Estimated by a model fitted to DFT

monoclinic HfO2 [P21/c], interstitial Li next to interstitial Li | estimated hybrid DFT (HSE06) | association energy (EF at the CBM, isolated defects minus complex): 0.21 eV
α-Al₂O₃, complex of a Sc dopant on an Al site and a Mg dopant on an Al site | ML-predicted hybrid DFT (HSE06) | association energy ((Mg_Al–Sc_Al)²⁺ from Mg_Al⁺ + Sc_Al⁺, isolated defects minus complex): 0.1 eV